Surrogate-model predictions

According to estimated r²SCAN+rVV10, cubic ScPd₃(100)/hexagonal MgB₂(101̄1) has an interfacial work of separation of 3.25 J/m².
According to estimated r²SCAN+rVV10, Pnnm Zr2Se(100) on Im-3m Nb(110) has an interfacial work of separation of 2.89 J/m².
At the estimated r²SCAN+rVV10 level, monoclinic Pt₅Se₄(001)/hexagonal Mg(0001) shows an interfacial work of separation of 1.91 J/m².
At the estimated r²SCAN+rVV10 level, P21/m TaS3(10-2) on Cmcm SrSn(010) shows an interfacial work of separation of 0.76 J/m².
At the estimated r²SCAN+rVV10 level, Fm-3m CoSi2(110) on P2/c Lu2WO6(001) (remark: this method failed a lab check: work of separation) shows an interfacial work of separation of 1.59 J/m².
At the estimated r²SCAN+rVV10 level, P-3m1 MgBr2(0001) on R-3 MgPSe3(0001) shows an interfacial work of separation of 0.23 J/m².
At the estimated r²SCAN+rVV10 level, orthorhombic Ni₂Si(100)/face-centered cubic Pd(111) shows an interfacial work of separation of 4.21 J/m².
According to estimated r²SCAN+rVV10, rhombohedral Ba₃As₂O₈(0001)/orthorhombic LaInO₃(110) has an interfacial work of separation of 1.16 J/m².
At the estimated r²SCAN+rVV10 level, P63/mmc Ru(0001) on Pnma SrY2O4(100) (remark: this method failed a lab check: work of separation) shows an interfacial work of separation of 0.93 J/m².
According to estimated r²SCAN+rVV10, Fm-3m HoS(100) on Pm-3m HoTl(111) has an interfacial work of separation of 1.26 J/m².
At the estimated r²SCAN+rVV10 level, face-centered cubic Pt(100)/cubic Mg₂Sn(110) (remark: this method failed a lab check: work of separation) shows an interfacial work of separation of 3.72 J/m².
According to estimated r²SCAN+rVV10, cubic Ir(111)/orthorhombic Sr₂PdO₃(001) (remark: this method failed a lab check: work of separation) has an interfacial work of separation of 1.05 J/m².
At the estimated r²SCAN+rVV10 level, β-ZrMo₂O₈(201̄)/wurtzite-stannite Cu₂CdSiSe₄(010) shows an interfacial work of separation of 0.52 J/m².
At the estimated r²SCAN+rVV10 level, rhombohedral KSmS₂(0001)/cubic Tl₂PtCl₆(100) shows an interfacial work of separation of 0.57 J/m².
According to estimated r²SCAN+rVV10, 3C-Ag(100)/chalcopyrite-type ZnSnSb₂(100) (remark: this method failed a lab check: work of separation) has an interfacial work of separation of 1.05 J/m².
At the estimated r²SCAN+rVV10 level, TiAl3-type NbGa₃(001)/cubic CaO(100) (remark: this method failed a lab check: work of separation) shows an interfacial work of separation of 0.59 J/m².
At the estimated r²SCAN+rVV10 level, hexagonal NbN(101̄0)/cubic BeSe(110) (remark: this method failed a lab check: work of separation) shows an interfacial work of separation of 0.37 J/m².
According to estimated r²SCAN+rVV10, P42/nmc HfO2(001) on F-43m GaSb(110) has an interfacial work of separation of 0.51 J/m².
According to estimated r²SCAN+rVV10, tetragonal TiAl(110)/orthorhombic TiGe₂(111) has an interfacial work of separation of 2.7 J/m².
At the estimated r²SCAN+rVV10 level, hexagonal Zr₅Ge₃(101̄0)/half-Heusler ThNiSn(110) (remark: this method failed a lab check: work of separation) shows an interfacial work of separation of 2.87 J/m².
According to estimated r²SCAN+rVV10, R3m NiS(10-11) on Fm-3m YSe(100) has an interfacial work of separation of 1.93 J/m².
According to estimated r²SCAN+rVV10, hexagonal Sr(0001)/cubic ZrN(100) has an interfacial work of separation of 0.99 J/m².
According to estimated r²SCAN+rVV10, body-centered cubic Ta(100)/cubic ScN(100) (remark: this method failed a lab check: work of separation) has an interfacial work of separation of 4.09 J/m².
At the estimated r²SCAN+rVV10 level, α-Ti₂Se(110)/trigonal TiTe₂(0001) shows an interfacial work of separation of 1.78 J/m².
At the estimated r²SCAN+rVV10 level, orthorhombic RuSb₂(010)/tetragonal CuAlS₂(110) shows an interfacial work of separation of 0.65 J/m².
At the estimated r²SCAN+rVV10 level, orthorhombic HfSi₂(010)/PbFCl-type NdSF(001) (remark: this method failed a lab check: work of separation) shows an interfacial work of separation of 1.75 J/m².
According to estimated r²SCAN+rVV10, body-centered cubic W(110)/orthorhombic K₂SO₄(001) (remark: this method failed a lab check: work of separation) has an interfacial work of separation of 0.44 J/m².
At the estimated r²SCAN+rVV10 level, orthorhombic InS(101)/rhombohedral double perovskite Ba₂BiSbO₆(0001) shows an interfacial work of separation of 0.89 J/m².
According to estimated r²SCAN+rVV10, P4/mmm TiAl(110) on Fm-3m TaN(100) has an interfacial work of separation of 2.58 J/m².
At the estimated r²SCAN+rVV10 level, hexagonal TaB₂(0001)/cubic YH₂(111) shows an interfacial work of separation of 2.83 J/m².
At the estimated r²SCAN+rVV10 level, B1 LaBi(100)/cubic PdCu₃(100) shows an interfacial work of separation of 1.96 J/m².
According to estimated r²SCAN+rVV10, face-centered cubic Ac(100)/orthorhombic YSi(001) has an interfacial work of separation of 1.66 J/m².